Properties predicted by machine learning for materials that may not exist (not calculations).

CdMn$_{4}$Te$_{5}$ (No. 194); ML-HSE06+D3; estimated energy gap 0.85 eV
H$_{3}$LiO$_{4}$Si (No. 1); ML-HSE06; estimated energy gap 7.08 eV
GaTe$_{6}$Ti$_{3}$ (No. 15); ML-HSE06; estimated energy gap 0.00 eV
Br$_{4}$CsMoO (No. 12); ML-HSE06; estimated energy gap 1.40 eV
K$_{3}$Np$_{2}$S$_{6}$Tl (No. 12); ML-HSE06; estimated energy gap 1.27 eV
AlSbScZr (No. 216); ML-HSE06; estimated energy gap 0.00 eV
Al$_{5}$As$_{3}$Ho$_{3}$La$_{9}$O$_{33}$ (No. 230); ML-HSE06 (remark: 4f levels left out); estimated energy gap 4.81 eV
BBaCa$_{2}$N$_{3}$ (No. 1); ML-HSE06; estimated energy gap 2.18 eV
CsMnS$_{3}$Tb (No. 63); ML-HSE06 with spin-orbit coupling (remark: 4f levels left out); estimated energy gap 3.15 eV
Sr2Cr2N3 (C2/m); ML-HSE06; estimated energy gap 0.00 eV
BaSb$_{2}$Zn$_{2}$ (No. 164); ML-HSE06; estimated energy gap 0.04 eV
Ag$_{6}$GaMg$_{3}$ (No. 11); ML-HSE06; estimated energy gap 0.00 eV
CPRh$_{2}$Ti (No. 63); ML-HSE06; estimated energy gap 0.00 eV
Cl$_{9}$Cs$_{3}$W$_{2}$ (No. 194); ML-HSE06; estimated energy gap 3.34 eV
AlCdIn$_{2}$LaSe$_{5}$ (No. 1); ML-HSE06; estimated energy gap 1.47 eV
B$_{6}$Bi$_{3}$SbSe$_{20}$ (No. 77); ML-DD-RSH-CAM with spin-orbit coupling; estimated energy gap 1.74 eV